Machine-learning estimates, not calculations

zinc-blende ZnSe (F-43m), Na on Zn's site next to a vacancy of Zn / ML-estimated DFT-HSE06 / pairing energy (positive if bound) for neutral pair from neutral constituents: 0.87 eV
romarchite (tin monoxide), substitutional Cl on the O site next to substitutional In on the Sn site / ML-predicted DFT-HSE06 / pairing energy (positive if bound) for neutral pair from neutral constituents: 0.97 eV
monoclinic ZrO2 (P21/c), C on Zr's site next to I on O's site / surrogate DFT-HSE06 / pairing energy (positive if bound) for neutral pair from neutral constituents: 2.85 eV
alpha-alumina (R-3c), substitutional Ga on the Al site next to substitutional Se on the O site / estimated DFT-HSE06 / pairing energy (positive if bound) for (Ga_Al–Se_O)^+ from Ga_Al^0 + Se_O^+: 0.25 eV
m-hafnium oxide, Mn in an interstitial position next to N in an interstitial position / ML-DFT-HSE06 / pairing energy (positive if bound) for (Mn_i–N_i)^+ from Mn_i^2+ + N_i^-: 1.55 eV
rhombohedral lanthanum aluminate, substitutional Fe on the Al site next to substitutional Na on the La site / ML-predicted DFT-HSE06 / pairing energy (positive if bound) for neutral pair from neutral constituents: 1.24 eV
wurtzite gallium nitride, substitutional C on the Ga site next to substitutional La on the Ga site / ML-estimated DFT-HSE06 / pairing energy (positive if bound) for (C_Ga–La_Ga)^0 from C_Ga^+ + La_Ga^0 + e⁻: 1.04 eV
2H-WS2 (P63/mmc), Re on W's site next to Zr on W's site / estimated DFT-HSE06 / pairing energy (positive if bound) for (Re_W–Zr_W)^- from Re_W^+ + Zr_W^2-: 1.03 eV
zinc-blende GaAs (F-43m), B on Ga's site next to Li on Ga's site / ML-predicted DFT-HSE06 / pairing energy (positive if bound) for neutral pair from neutral constituents: 0.14 eV
Si2N2O (Cmc21), Ti on Si's site next to Y on Si's site / ML-predicted DFT-HSE06 / pairing energy (positive if bound) for (Ti_Si–Y_Si)^- from Ti_Si^0 + Y_Si^-: 0.27 eV
InGaZnO4 (P2/m), Ag on Ga's site next to Zr on Zn's site, an ordered alloy / surrogate DFT-HSE06 / pairing energy (positive if bound) for (Ag_Ga–Zr_Zn)^2+ from Ag_Ga^0 + Zr_Zn^2+: 0.27 eV
zinc-blende SiGe (F-43m), Sc on Si's site next to Se on Ge's site, an ordered alloy / estimated DFT-HSE06 / pairing energy (positive if bound) for neutral pair from neutral constituents: 1.93 eV
monoclinic ordered Hf0.5Zr0.5O2 (Pc), substitutional Al on the Zr site next to substitutional Ge on the Hf site, ordered alloy / ML-DFT-HSE06 / pairing energy (positive if bound) for (Al_Zr–Ge_Hf)^+ from Al_Zr^0 + Ge_Hf^+: 0.5 eV
bixbyite indium oxide (Ia-3), substitutional Mg on the In site next to substitutional Sr on the In site / ML-DFT-HSE06 / pairing energy (positive if bound) for (Mg_In–Sr_In)^0 from Mg_In^0 + Sr_In^0: 1.01 eV
tetragonal hafnium silicate (I4_1/amd), substitutional La on the Hf site next to a vacancy on the Hf sublattice / surrogate DFT-HSE06 / pairing energy (positive if bound) for (La_Hf–V_Hf)^3- from La_Hf^- + V_Hf^2-: 0.03 eV
4H-SiC (P63mc), Pt on Si's site next to interstitial H / surrogate DFT-HSE06 / pairing energy (positive if bound) for (Pt_Si–H_i)^3- from Pt_Si^2- + H_i^-: 0.52 eV
wurtzite beryllium oxide, substitutional Li on the Be site next to substitutional S on the O site / estimated DFT-HSE06 / pairing energy (positive if bound) for Fermi energy at mid-gap: 0.03 eV
rutile titanium dioxide, substitutional F on the O site next to substitutional In on the Ti site / ML-predicted DFT-HSE06 / pairing energy (positive if bound) for Fermi energy at mid-gap: 0.1 eV
molybdenite (molybdenum disulfide) (P6_3/mmc), substitutional Re on the Mo site next to substitutional Ti on the Mo site / surrogate DFT-HSE06 / pairing energy (positive if bound) for (Re_Mo–Ti_Mo)^0 from Re_Mo^+ + Ti_Mo^-: 0.44 eV
zincblende gallium phosphide (F-43m), substitutional In on the Ga site next to substitutional In on the Ga site / ML-DFT-HSE06 / pairing energy (positive if bound) for neutral pair from neutral constituents: 0 eV
diamond cubic Si (Fd-3m), Pd on Si's site next to interstitial O / ML-estimated DFT-HSE06 / pairing energy (positive if bound) for Fermi energy at mid-gap: 0.57 eV
tetragonal germanium dioxide, Ge on the O site next to substitutional La on the Ge site / surrogate DFT-HSE06 / pairing energy (positive if bound) for (Ge_O–La_Ge)^- from Ge_O^0 + La_Ge^-: 0.7 eV
beta-gallium oxide, substitutional Hf on the Ga site next to substitutional Nb on the Ga site / ML-estimated DFT-HSE06 / pairing energy (positive if bound) for Fermi level at the host's own trapped hole's level: -0.61 eV
ceria (CeO2) (Fm-3m), C on Ce's site next to interstitial Li / ML-estimated DFT-HSE06 / pairing energy (positive if bound) for (C_Ce–Li_i)^5+ from C_Ce^4+ + Li_i^+: 0.39 eV